Calculated results with some random noise added

Within approximate HSE06, substitutional N on the O site next to the La monovacancy in A-type La2O3 (remark: the host may rearrange around N_O–v_La(0)) is found to have a ε(+1/0) − E_V of 2.95 eV. A nearest-neighbor pair of an O atom at an interstitial site and Zr at an In site in bixbyite In2O3 (space group Ia-3) was studied in approximate HSE06, where its (+1/-1) level measured from the valence band maximum equals 2.37 eV. The Sc_Si-C_i complex in 4H-SiC was studied in approximate HSE06 (remark: Sc_Si–C_i(+3) can rearrange into a lower defect; Sc_Si–C_i(+3) may not be converged), where its ε(+3/+1) above the valence band maximum equals 0.25 eV. Within approximate HSE06, Sc replacing a Ga atom beside C substituting for N in hexagonal GaN is found to have a binding energy (positive if they attract) (C_N(0) + Sc_Ga(0) → C_N–Sc_Ga(0)) of 0.69 eV. Within approximate HSE06, Ta occupying one Hf site next to Al occupying one Hf site in polar orthorhombic HfO2 (remark: some electrons of Al_Hf–Ta_Hf(-6) may be the host's own; Al_Hf–Ta_Hf(-6) may not be converged; some electrons of Al_Hf–Ta_Hf(-8) may be the host's own; Al_Hf–Ta_Hf(-8) may not be converged) is found to have a (-6/-8) level measured from the valence band maximum of 5.92 eV. Within approximate HSE06, the C_O-In_Ga pair in β-Ga2O3 is found to have an energy lowering upon pairing, C_O(+3) + In_Ga(0) → C_O–In_Ga(+3) of 0.33 eV. The Nb-on-Zr substitution paired with one Y atom in place of a host Zr atom at nearest-neighbour distance in monoclinic ZrO2 was studied in approximate HSE06, where its pair binding energy at total charge 0 equals 0.19 eV. Within approximate HSE06, F on O's site next to Sn on Si's site in alpha-quartz SiO2 is found to have an energy gain upon F_O(+1) + Sn_Si(0) → F_O–Sn_Si(+1) of 0.51 eV. Ca on Al's site next to Ge on Al's site in α-Al2O3 was studied in approximate HSE06, where its ε(0/-2) above the valence band maximum equals 5.96 eV. The nearest-neighbour pair of one Si atom in place of a host Ga atom and one Te atom in place of a host As atom in CuAu-type InGaAs2 (an ordered alloy) was studied in approximate HSE06, where its binding energy, neutral complex from neutral partners equals -0.79 eV. The nearest-neighbour pair of Cu occupying one Zn site and the S-on-O substitution in wurtzite ZnO was studied in approximate HSE06 (remark: Cu_Zn–S_O can rearrange into a lower defect), where its ε(+1/0) − E_V equals 0.68 eV. The Be_Al substitutional defect and one H atom in an interstitial position side by side in zinc-blende AlAs (space group F-43m) was studied in approximate HSE06, where its binding energy, neutral complex from neutral partners equals 2.61 eV. One Cl atom in an interstitial position with a single S atom replacing Si as its nearest neighbour in silicon was studied in approximate HSE06 (remark: the host may rearrange around S_Si–Cl_i(-1); at or just beyond a band edge in HSE06), where its 0/-1 level, VBM-referenced equals 1.17 eV. The -1 state of interstitially diffusing F in MgO (space group Fm-3m) (rock-salt) was studied in approximate r2SCAN, where its migration barrier (in all three dimensions) equals 1.16 eV. Within approximate HSE06, substitutional In on the Sn sublattice paired with a vacant Sn site in alpha-SnO (space group P4/nmm) is found to have a binding energy of the pair in charge state -1 of 0.46 eV. The La_Zr-Mg_Hf complex in HfZrO4 (space group Pc) (an ordered alloy) was studied in approximate HSE06 (remark: the host may rearrange around La_Zr–Mg_Hf(0); the host may rearrange around Mg_Hf(+1); a lower state of Mg_Hf(+1) may be missing), where its stabilization energy of the pair in La_Zr(-1) + Mg_Hf(+1) → La_Zr–Mg_Hf(0) equals 1.32 eV.